{"compound": "Pt3Ti on amorphous HfSiO4", "method": "ML-r²SCAN", "remark": "a learned potential made the glass; this method failed a lab check", "effective gate work function φm,eff [eV]": 4.91}
{"compound": "a-ZrO₂ with a Mn₃Hf metal gate", "method": "ML-r²SCAN", "remark": "a learned potential made the glass; this method failed a lab check", "effective gate work function φm,eff [eV]": 3.88}
{"compound": "a-Al₂O₃ with a Nb₃Ni metal gate", "method": "ML-r²SCAN", "remark": "a learned potential made the glass; this method failed a lab check", "effective gate work function φm,eff [eV]": 3.93}
{"compound": "Os3Lu on amorphous ZrO2 with 7 O/nm² between them", "method": "ML-r²SCAN", "remark": "a learned potential made the glass; this method failed a lab check", "effective gate work function φm,eff [eV]": 4.15}
{"compound": "a-ZrO₂ with a crystalline Al₃Re metal gate, with 7 O/nm² at the interface", "method": "ML-r²SCAN", "remark": "a learned potential made the glass; this method failed a lab check", "effective gate work function φm,eff [eV]": 3.60}
{"compound": "a-Al₂O₃ with a largely disordered HfNi metal gate", "method": "ML-r²SCAN", "remark": "a learned potential made the glass; this method failed a lab check", "effective gate work function φm,eff [eV]": 3.65}
{"compound": "a-HfO₂ with a crystalline Nb₃TiC₄ metal gate", "method": "ML-r²SCAN", "remark": "a learned potential made the glass; this method failed a lab check", "effective gate work function φm,eff [eV]": 4.23}
{"compound": "a-HfO₂ with a crystalline Ti₃MoN₄ metal gate, with 4.5 O/nm² at the interface", "method": "ML-r²SCAN", "remark": "a learned potential made the glass; this method failed a lab check", "effective gate work function φm,eff [eV]": 5.13}